Learned estimates of DFT results for materials that may not exist:

We ran ML-r2SCAN+rVV10 on a neutral Se vacancy in Ca2CdZn2Se5 in I-4m2 (Se-rich) and found that its defect formation enthalpy ΔH<sub>f</sub> is 2.86 eV.
We ran ML-r²SCAN on the (0001) La<sub>4</sub>Ag<sub>2</sub>InGa surface in R-3m, rhombohedral and found that its WF is 2.78 eV.
When amorphous HfO<sub>2</sub> covered by MgTa is calculated with ML-r²SCAN (remark: a learned potential made the glass; this method failed a lab check), the effective metal work function is 3.30 eV.
When a neutral Zn vacancy in CrZn4 in I4/m (Zn-rich) is calculated with ML-r²SCAN, the defect formation enthalpy ΔH<sub>f</sub> is 0.66 eV.
We ran ML-r²SCAN on Ta<sub>3</sub>Ga<sub>2</sub>N in P4/nmm, tetragonal and found that its plasma energy ħω_p is 3.27 eV.
When Sc<sub>2</sub>AgSb<sub>3</sub>S<sub>2</sub>O<sub>6</sub> in R-3m, rhombohedral is calculated with ML-r2SCAN+rVV10, the direction-averaged coefficient of linear thermal expansion (CLTE) at 300 K is 10.4 10⁻⁶/K.
When the (1 1 2) LaCuZnGeO<sub>4</sub> surface in I-4, tetragonal is calculated with ML-r2SCAN+rVV10, the surface energy per unit area is 0.75 J m-2.
We ran ML-r²SCAN on the (2 0 -1) ZnGa<sub>2</sub>F<sub>6</sub> surface in C2/c, monoclinic (from the bulk band edges) and found that its ionization potential (IP) is 8.07 eV.
We ran ML-r2SCAN+rVV10 on amorphous Ta-Bi-Nb-Ga-O (cation ratio Ta:Bi:Nb:Ga = 71:16:8:5) (remark: a learned potential made the glass) and found that its material density is 7.39 g/cc.
We ran ML-PBEsol + SOC on Ti<sub>2</sub>Ta<sub>8</sub>Ru in C2/m, monoclinic and found that its ρ(300 K) is 54 micro-ohm cm.
When a MgSb<sub>2</sub>O<sub>6</sub>(001) (P4<sub>2</sub>/mnm)/SiO<sub>2</sub>(001) (I-42d) junction is calculated with ML-r2SCAN+rVV10 with HSE06 band edges, the valence band discontinuity ΔE<sub>v</sub> (positive if higher in MgSb<sub>2</sub>O<sub>6</sub>) is 0.82 eV.
We ran ML-r2SCAN+rVV10 on the (10-12) BaZn<sub>2</sub>As<sub>2</sub> surface in P-3m1, trigonal and found that its ionization potential (IP) is 3.63 eV.
We ran ML-r2SCAN with HSE06 band edges on the VPd<sub>2</sub>/Ge(111) interface (remark: this method failed a lab check) and found that its electron injection barrier is 0.67 eV.
We ran ML-r2SCAN+rVV10 with HSE06 band edges on β-silicon nitride-type Si<sub>3</sub>N<sub>4</sub>(10−10) covered by AgMg(110) and found that its electron injection barrier is 3.33 eV.
When hydrogen substituting for oxygen in Ba<sub>2</sub>ZnO<sub>3</sub> in C2/c, monoclinic is calculated with ML-HSE06 (remark: further charges may be stable), the acceptor ionization energy (0/-) is 3.41 eV.
When MoSi2 on F-terminated diamond(111) is calculated with ML-r2SCAN with HSE06 band edges (remark: this method failed a lab check), the electron injection barrier is 1.10 eV.
When the (0 0 1) ZnHgAs<sub>2</sub>O<sub>7</sub> surface in P-1, triclinic (from the bulk band edges) is calculated with ML-HSE06, the ionization potential (IP) is 8.40 eV.
When Ge2Se3 in C2/m is calculated with ML-r2SCAN+rVV10, the heat of formation is -0.22 eV per atom.
When Nb2MoCN2 in P-6m2 is calculated with ML-r²SCAN, the ρ(300 K) is 22.3 micro-ohm cm.
We ran ML-r²SCAN on Ca2CdZnS4 in I-42m and found that its bulk elastic modulus is 51.6 GPa.
We ran ML-r²SCAN on WTi on amorphous Al2O3 (remark: a learned potential made the glass) and found that its unrelaxed W<sub>sep</sub> is 3.48 J m-2.
We ran ML-r2SCAN+rVV10 on RbNa<sub>2</sub>TlI<sub>4</sub> in P2/m, monoclinic and found that its electron effective mass m* is 0.53 m0.
When SbO(PO4) in P-1 is calculated with ML-r²SCAN, the r2SCAN-calculated ε<sub>inf</sub> is 3.02.
We ran ML-r²SCAN on Pd2Bi3Al2 in C2/m and found that its bulk elastic modulus is 57 GPa.